A fitted model's guesses for possibly hypothetical materials (not first-principles results)

Compound & Symmetry & Case & Functional & Specific surface energy [J/m²] \\
\hline
GaTi$_3$N$_4$ & Pm-3m & (111) surface plane & ML-DFT-r2SCAN & 0.99 \\
Fe$_8$NiPd$_3$ & P4/mmm & (100) surface plane & ML-DFT-r2SCAN & 2.15 \\
Sr$_7$La$_5$Tl$_2$In$_2$N$_4$ & P2/m & (001) surface plane & ML-r2SCAN+rVV10 & 0.73 \\
La$_5$GeS$_5$ & C2/m & (20-1) surface plane & ML-DFT-r2SCAN & 0.59 \\
RbCdO$_2$ & Cmcm & (110) surface plane & ML-r2SCAN+U & 0.34 \\
Zn$_2$Sb$_3$I & C2/c & (20-1) surface plane & ML-r2SCAN+rVV10 & 0.39 \\
Zn3Te2S & Cc & (20-1) surface & ML-DFT-r2SCAN & 0.37 \\
SbInTe$_2$ & P4/mmm & (211) surface plane & ML-r2SCAN+rVV10 & 0.33 \\
thallium calcium chloride & Pm-3m & (110) surface plane & ML-r2SCAN+rVV10 & 0.36 \\
Hf$_7$PbO$_{16}$ & I-4m2 & (103) surface plane & ML-DFT-r2SCAN & 1.40 \\
Ba$_4$BiSbN & I4mm & (100) surface plane & ML-DFT-r2SCAN & 0.42 \\
Y$_2$CuZn$_3$ & Pmm2 & (001) surface plane & ML-DFT-r2SCAN & 1.32 \\
W$_4$B$_4$Se$_{11}$S & P-3m1 & (0001) surface plane & ML-r2SCAN+rVV10 & 0.16 \\
Ni$_4$AuPt & P4/mmm & (100) surface plane & ML-DFT-r2SCAN & 1.87 \\
Zn3Co6Ge3Te6Se4S2 & C2 & (10-1) surface & ML-DFT-r2SCAN & 0.47 \\
LAO & Pnma & (120) surface plane & ML-DFT-r2SCAN & 1.55 \\